None of the values below was calculated or measured; each is a machine-learned estimate of what the named method would yield. Some random noise has been added.

Estimated r2SCAN+rVV10 puts the relaxed work of separation (impurity left on the energetically preferred surface) for W(110) bonded to HfN(110) (rock salt structure) with hydrogen impurities at 1.3e15 cm⁻² in between (remark: this method has passed no lab check, and failed one on pairs that react) at 3.14 J/m2.
With exchange and correlation described by estimated r2SCAN, the relaxed separation energy per unit area for CuAu(101) on ZnF2(110) (rutile structure) with boron at 11.3 atoms per nm² trapped beneath the film (remark: not checked against measurements) is 0.3 J/m2.
At the estimated r2SCAN+rVV10 level, the work of separation (relaxed, with the impurity staying on whichever surface gives the lower energy) for a film of RuAl(110) on CaF2(110) (fluorite structure) with sulfur impurities at 6.0e14 cm⁻² at the interface (remark: this method failed a lab check: a work of adhesion's change between two substrates) is 0.6 J/m2.
Our estimated r2SCAN+rVV10 estimate of the relaxed work of separation (impurity left on the energetically preferred surface) for Ga(010) on MgF2(110) (rutile structure) with carbon impurities at 1.3e15 cm⁻² where the two meet (remark: this method failed a lab check: a work of adhesion's change between two substrates) is 0.4 J/m2.
We consider a layer of Mo(110) on a substrate of SrO-terminated SrTiO3(001) (cubic perovskite structure) with magnesium at an areal density of 13.2 nm^-2 sandwiched between them (remark: not checked against measurements), for which the estimated r2SCAN relaxed film-substrate work of separation is 0.82 J/m2.
Result for Sb(0001) deposited over an amount of fluorine equivalent to 1.17 ML on La2SiO5(100) (X1 oxyorthosilicate structure) (remark: not checked against measurements), estimated r2SCAN level, work of separation (relaxed, with the impurity staying on whichever surface gives the lower energy): about 0.83 J/m2.
Evaluating the separation energy per unit area (after relaxation, impurity kept on the side that minimizes the energy) for the Tl(0001)/Mo2C(110) (ζ-Fe2N structure) interface after the addition of chlorine at 2.5 atoms per nm² (remark: this method has passed no lab check, and failed one on pairs that react) with estimated r2SCAN+rVV10 gives 1.2 J/m2.
Applied to the NiAl(110)-on-B-terminated ZrB2(0001) (aluminium diboride structure) interface carrying carbon at 0.25 monolayer coverage (remark: not checked against measurements), estimated r2SCAN gives the relaxed work of adhesion as 2.28 J/m2.
Estimated r2SCAN puts the work of adhesion (energy per area to part the interface into relaxed surfaces, leaving the impurity where the energy is lower) for the Au(111)/O-terminated PtCoO2(0001) (delafossite structure) junction incorporating 1/4 ML of boron (remark: not checked against measurements) at 1.06 J/m2.
Here the relaxed separation work for the interface between Ga(010) and BeO(11-20) (wurtzite structure) containing fluorine at a coverage of 1.62 ML (remark: not checked against measurements) is given by estimated r2SCAN as 0.5 J/m2.
The estimated r2SCAN relaxed work of adhesion for an interface holding 3/4 ML of boron between Cr(110) and Pb-terminated PbTiO3(100) (tetragonal perovskite structure) (remark: not checked against measurements) is about 0.9 J/m2.
When Pd(111) on WO3(010) (monoclinic tungsten trioxide structure) with an amount of fluorine equivalent to 0.59 ML where the two meet (remark: this method failed a lab check: a work of adhesion's change between two substrates) is treated with estimated r2SCAN+rVV10, the work of separation (relaxed, with the impurity staying on whichever surface gives the lower energy) is 0.5 J/m2.
